Machine-learning estimates for real and hypothetical materials

When monolayer TiS3 on RuAl(110) is calculated with ML-r2SCAN+rVV10 with HSE06 band edges (remark: this method failed a lab check), the Φ_Bn is 0.04 eV.
When 1L-ZrSe2 contacted by AuIn2(111) is calculated with ML-r2SCAN+rVV10 with HSE06 band edges (remark: this method failed a lab check), the Φ_Bn is 0.24 eV.
When monolayer PtS2 on Nb2CS2 is calculated with ML-r2SCAN+rVV10 with HSE06 band edges (remark: this method failed a lab check), the Φ_Bn is 1.42 eV.
When 1L-WS2 contacted by graphite is calculated with ML-r2SCAN+rVV10 with HSE06 band edges (remark: this method failed a lab check), the Φ_Bn is 0.71 eV.
When monolayer ZrS3 on TaC(100) is calculated with ML-r2SCAN+rVV10 with HSE06 band edges (remark: this method failed a lab check), the Φ_Bn is 0.01 eV.
We ran ML-r2SCAN+rVV10 with HSE06 band edges on 1L-WSi2N4 contacted by ZrN(100) (remark: this method failed a lab check) and found that its Φ_Bn is -0.05 eV.
We ran ML-r2SCAN+rVV10 with HSE06 band edges on 1L-PtTe2 contacted by NiTe2 (remark: this method failed a lab check) and found that its Φ_Bn is 0.63 eV.
We ran ML-r2SCAN+rVV10 with HSE06 band edges on monolayer α-In2Se3 (tetrahedral In down) on Mo(100) (remark: this method failed a lab check) and found that its Φ_Bn is 0.43 eV.
When monolayer GaS on Tl(0001) is calculated with ML-r2SCAN+rVV10 with HSE06 band edges (remark: this method failed a lab check), the Φ_Bn is 0.32 eV.
We ran ML-r2SCAN+rVV10 with HSE06 band edges on 1L-phosphorene contacted by Cu3Au(111) (remark: this method failed a lab check) and found that its Φ_Bn is 0.45 eV.
When monolayer α-In2Se3 (tetrahedral In down) on NiSi2(111) is calculated with ML-r2SCAN+rVV10 with HSE06 band edges (remark: this method failed a lab check), the Φ_Bn is 0.51 eV.
We ran ML-r2SCAN+rVV10 with HSE06 band edges on monolayer MoSSe (S side down) on NbSe2 (remark: this method failed a lab check) and found that its Φ_Bn is 1.18 eV.
We ran ML-r2SCAN+rVV10 with HSE06 band edges on 1L-SnS2 contacted by In(001) (remark: this method failed a lab check) and found that its Φ_Bn is 0.20 eV.
When 1L-Sb2Te3 contacted by Ru(11-20) is calculated with ML-r2SCAN+rVV10 with HSE06 band edges (remark: this method failed a lab check), the Φ_Bn is -0.09 eV.
We ran ML-r2SCAN+rVV10 with HSE06 band edges on 1L-WSSe (Se side down) contacted by TaN(110) (remark: this method failed a lab check) and found that its Φ_Bn is 0.63 eV.
When 1L-MoTe2 contacted by graphite is calculated with ML-r2SCAN+rVV10 with HSE06 band edges (remark: this method failed a lab check), the Φ_Bn is 0.85 eV.
When 1L-WSi2N4 contacted by TiC(100) is calculated with ML-r2SCAN+rVV10 with HSE06 band edges (remark: this method failed a lab check), the Φ_Bn is 1.39 eV.
We ran ML-r2SCAN+rVV10 with HSE06 band edges on 1L-Sb2Te3 contacted by PtTe (remark: this method failed a lab check) and found that its Φ_Bn is 0.24 eV.
When 1L-antimonene contacted by Au(100) is calculated with ML-r2SCAN+rVV10 with HSE06 band edges (remark: this method failed a lab check), the Φ_Bn is 0.79 eV.
We ran ML-r2SCAN+rVV10 with HSE06 band edges on 1L-SnS contacted by TiN(110) (remark: this method failed a lab check) and found that its Φ_Bn is 1.05 eV.
When monolayer WSSe (Se side down) on NiAl(110) is calculated with ML-r2SCAN+rVV10 with HSE06 band edges (remark: this method failed a lab check), the Φ_Bn is 1.08 eV.
We ran ML-r2SCAN+rVV10 with HSE06 band edges on monolayer WS2 on Ru(11-20) (remark: this method failed a lab check) and found that its Φ_Bn is 0.93 eV.
We ran ML-r2SCAN+rVV10 with HSE06 band edges on 1L-GaS contacted by Ag(100) (remark: this method failed a lab check) and found that its Φ_Bn is 0.45 eV.
When 1L-ZrNCl contacted by Sn(100) is calculated with ML-r2SCAN+rVV10 with HSE06 band edges (remark: this method failed a lab check), the Φ_Bn is 0.19 eV.